Calculated results with some random noise added

Compound	Symmetry	Case	Method	Remark	Result
ordered Hf₀.₅Zr₀.₅O₂	Pc, monoclinic	O monovacancy neighboring an Al dopant on a Zr site, an ordered alloy	approximate HSE06	-	Eb for Al(Zr)⁻¹ + V(O)⁺² ⇌ (Al(Zr)-V(O))⁺¹ (energy cost of separating the pair) 0.94 eV
β-gallium(III) oxide	-	S dopant on an O site neighboring an In dopant on a Ga site	approximate HSE06	-	Eb for Fermi level in the middle of the gap (energy cost of separating the pair) -0.27 eV
monoclinic hafnia	-	vacancy-assisted diffusion of substitutional Zr on Hf sites, -4 charge state	approximate r2SCAN	-	migration energy along [0 0 1] 3.12 eV
wurtzite aluminum nitride	P6₃mc, hexagonal	Ti dopant on an Al site neighboring a C dopant on a N site	approximate HSE06	-	Eb for neutral pair from neutral constituents (energy cost of separating the pair) 3.58 eV
4H-silicon carbide	-	Ga dopant on a Si site neighboring a Cl dopant on a C site	approximate HSE06	-	transition level ε(-1/-2) measured from the VBM 3.16 eV
alpha-quartz silicon dioxide	-	F dopant on an O site neighboring a C dopant on an O site	approximate HSE06	C_O–F_O(0) has rearranged away from the named sites	Eb for Fermi level in the middle of the gap (energy cost of separating the pair) 2.93 eV
cubic yttria	Ia3̄, cubic	native O interstitial neighboring a Zr dopant on an Y site	approximate HSE06	-	Eb for Zr(Y)⁺¹ + Oᵢ⁻² ⇌ (Zr(Y)-Oᵢ)⁻¹ (energy cost of separating the pair) 0.94 eV
monoclinic zirconium dioxide	-	C dopant on an O site neighboring an Al dopant on a Zr site	approximate HSE06	-	transition level ε(+2/+1) measured from the VBM 3.26 eV